# Surrogate-model predictions for possibly hypothetical materials (not simulated directly)

At the ML-r2SCAN on a learned potential's paths level, K vacancy diffusion in K<sub>6</sub>OBr<sub>2</sub>Cl<sub>2</sub> [C2/m] (ion charge: 2, path: the easiest) shows a migration barrier of 0.33 eV.